Output of a DFT surrogate for known or invented materials (not simulated directly):

Formula	Theory	Remark	Separation work [J/m2]
monoclinic AlNbO4 (110) covered by body-centered cubic Na (111), coincidence cell 2	ML-r2SCAN+rVV10	this method failed a lab check	0.82
cubic BP (111)B covered by orthorhombic SrSi6N8 (010)	ML-r2SCAN+rVV10	this method failed a lab check	2.40
hexagonal BN (0001) covered by body-centered cubic K (100)	ML-r2SCAN+rVV10	this method failed a lab check	0.15
Pmmn Ag3Sn(001) on P63/mmc Ti2AlN(0001), fit 2	ML-r2SCAN+rVV10	this method failed a lab check	3.33
hexagonal C (0001) covered by trigonal La2O3 (0001)	ML-r2SCAN+rVV10	this method failed a lab check	0.36
monoclinic AlGa3N4 (010) [wurtzite (11-20)] covered by tetragonal Ca2ZnN2 (001)	ML-r2SCAN+rVV10	this method failed a lab check	1.61
cubic BaSnO3 (100) covered by cubic NiAl (110)	ML-r2SCAN+rVV10	this method failed a lab check	2.09
face-centered cubic Au (100) covered by tetragonal CuAl2 (101)	ML-r2SCAN+rVV10	this method failed a lab check	2.95
tetragonal SrMoO4 (112) covered by tetragonal NbAs (001)	ML-r2SCAN+rVV10	this method failed a lab check	2.10
trigonal CaCd2Sb2 (10-11) covered by spinel MgSc2S4 (110)	ML-r2SCAN+rVV10	this method failed a lab check	0.58
Cm AlGa3N4(010) [wurtzite (11-20)] on C2/c Y2MoO6(010)	ML-r2SCAN+rVV10	this method failed a lab check	2.45
Pm-3m SrTiO3(100) on Im-3m W(110), fit 3	ML-r2SCAN+rVV10	this method failed a lab check	2.46